{"compound": "Cs4LiAl11Cu6Si4", "space_group": "P4/nmm", "system": "(114) surface", "method": "ML-r2SCAN+rVV10", "specific surface energy [J m⁻²]": 0.53}
{"compound": "Cd4Ce6N3Tl2", "space_group": "C2/m", "system": "(001)-oriented surface", "method": "ML-DFT (LDA)", "specific surface energy [J m⁻²]": 0.92}
{"compound": "AcSi3", "space_group": "P63/mmc", "system": "(10-10) surface", "method": "ML-DFT (r2SCAN)", "specific surface energy [J m⁻²]": 0.64}
{"compound": "Zn2Ti2O5", "space_group": "Cm", "system": "(010) surface", "method": "ML-DFT (r2SCAN)", "specific surface energy [J m⁻²]": 0.97}
{"compound": "B6Pt2Ta3", "space_group": "Cmmm", "system": "(010)-oriented surface", "method": "ML-DFT (r2SCAN)", "specific surface energy [J m⁻²]": 1.73}
{"compound": "La3TcO", "space_group": "C2/m", "system": "(10-2) surface", "method": "ML-DFT (r2SCAN)", "specific surface energy [J m⁻²]": 0.73}
{"compound": "Co3VO6", "space_group": "R-3", "system": "(21-31) surface", "method": "ML-r2SCAN+U", "specific surface energy [J m⁻²]": 1.23}
{"compound": "Ir2CuN", "space_group": "Cmcm", "system": "(001) surface", "method": "ML-DFT (PBEsol)", "specific surface energy [J m⁻²]": 1.68}
{"compound": "Co2FeO4", "space_group": "P4322", "system": "(210) surface", "method": "ML-r2SCAN+U", "specific surface energy [J m⁻²]": 1.56}
{"compound": "NSc2YZn", "space_group": "Fmm2", "system": "(111)-oriented surface", "method": "ML-DFT (PBEsol)", "specific surface energy [J m⁻²]": 1.49}
{"compound": "melilite-type Ge2MgO7Sr2", "system": "(101)-oriented surface", "method": "ML-DFT (r2SCAN)", "specific surface energy [J m⁻²]": 0.98}
{"compound": "MgSr2Zn3", "space_group": "P-3m1", "system": "(01-13)-oriented surface", "method": "ML-DFT (r2SCAN)", "specific surface energy [J m⁻²]": 0.62}